Surrogate-model predictions

Formula; Method; W_sep [J m⁻²]
hexagonal YGa2 (0001)/NaCl-type ThGe (100) stack; surrogate r2SCAN+rVV10; 1.9